Estimated by a model fitted to DFT

compound & theory & remark & ideal work of separation [J/m^2] \\
\hline
Sr(001) on B-ended ScB2(0001) (aluminium diboride structure) & estimated r²SCAN+rVV10 & this method has passed no lab check, and failed one on pairs that react & 2.91 \\
P6222 NbSi2(10-10) on Cmc21 HfGeTe4(010) & estimated r²SCAN+rVV10 & this method failed a lab check: work of separation & 1.11 \\
Cmcm NaAlF4(010) on R-3c NaNO3(10-11) & estimated r²SCAN+rVV10 & - & 0.38 \\
I4/mmm In(101) covered by I4/mcm CuAl2(211) & estimated r²SCAN+rVV10 & - & 1.46 \\
R-3m Bi3Se4(0001) covered by I4/mcm CuAl2(110) & estimated r²SCAN+rVV10 & - & 1.33 \\
I-4 Zr3Te(100) covered by I4/mcm Ta2B(001) & estimated r²SCAN+rVV10 & - & 3.36 \\
Fd-3m Si(100) covered by P6/mmm LaZn5(0001) & estimated r²SCAN+rVV10 & this method failed a lab check: work of separation & 2.26 \\
Pm-3m TiIr3(111) on I41/amd Sn(110) & estimated r²SCAN+rVV10 & - & 3.09 \\
I-42d CdSiAs2(110) covered by P6_3/mmc InGaO3(10-12) & estimated r²SCAN+rVV10 & - & 1.54 \\
Tl(0001)/zircon-type HfSiO4(100) stack & estimated r²SCAN+rVV10 & this method failed a lab check: a work of adhesion's change between two substrates & 0.49 \\
R-3c LaAlO3(01-12) covered by Pm-3m ZrIr3(100) & estimated r²SCAN+rVV10 & this method failed a lab check: work of separation & 1.78 \\
Pbcn BiVO4(001) covered by P6_3/mmc Pt2B(0001) & estimated r²SCAN+rVV10 & this method failed a lab check: work of separation & 1.26 \\
Pm-3n Nb3Sn(100) covered by P6_3/mmc Zr(10-10) & estimated r²SCAN+rVV10 & - & 4.06 \\
Fm-3m ZrN(100) on F-43m CuCl(110) & estimated r²SCAN+rVV10 & this method failed a lab check: work of separation & 1.08 \\
P4_2/nmc ZrO2(001) covered by Fm-3m ThSe(100) & estimated r²SCAN+rVV10 & this method failed a lab check: work of separation & 1.06 \\
Fddd RuAl2(001) covered by Fm-3m Li2S(110) & estimated r²SCAN+rVV10 & - & 0.95 \\